Surrogate-model predictions

| crystal | functional | remark | separation work [J m-2] |
|---|---|---|---|
| tetragonal Nb<sub>5</sub>Te<sub>4</sub> (100) on a trigonal La<sub>2</sub>O<sub>2</sub>S (0001) substrate | ML-predicted r2SCAN+rVV10 | this method failed a lab check: work of separation | 0.24 |
| I4/mmm NbGa3(101) on P63mc MgTe(10-10) | ML-predicted r2SCAN+rVV10 | this method failed a lab check: work of separation | 1.11 |
| Mn5Si3-type Ti<sub>5</sub>Si<sub>3</sub> (10-11) on an orthorhombic Ta<sub>3</sub>S<sub>2</sub> (010) substrate | ML-predicted r2SCAN+rVV10 | - | 1.84 |
| cubic ScS (100) on a TiSi<sub>2</sub> (111) (Fddd) substrate | ML-predicted r2SCAN+rVV10 | - | 1.1 |
| cubic TiC (100) on a hexagonal Li<sub>3</sub>As (0001) substrate | ML-predicted r2SCAN+rVV10 | this method failed a lab check: work of separation | 0.83 |
| hexagonal AuSn (0001) on an orthorhombic Cu<sub>3</sub>Sn (021) substrate | ML-predicted r2SCAN+rVV10 | - | 2.03 |
| P2/c MgWO4(110) on Fd-3m C(100) | ML-predicted r2SCAN+rVV10 | - | 1.05 |
| tetragonal Sn (110) on a rhombohedral KLaTe<sub>2</sub> (11-20) substrate | ML-predicted r2SCAN+rVV10 | this method failed a lab check: work of separation | 0.69 |
| hexagonal YB<sub>2</sub> (10-11) on a tetragonal Ba<sub>2</sub>PbO<sub>4</sub> (001) substrate | ML-predicted r2SCAN+rVV10 | this method failed a lab check: work of separation | 3.26 |
| P4/mmm TiAl(101) on Fd-3m ZnCr2O4(111) | ML-predicted r2SCAN+rVV10 | this method failed a lab check: work of separation | 2.85 |
| face-centered cubic Rh (111) on a cubic Ca (100) substrate | ML-predicted r2SCAN+rVV10 | - | 2.82 |
| hexagonal Pd<sub>2</sub>Ge (10-10) on a rhombohedral Ni<sub>3</sub>S<sub>2</sub> (01-12) substrate | ML-predicted r2SCAN+rVV10 | - | 2.68 |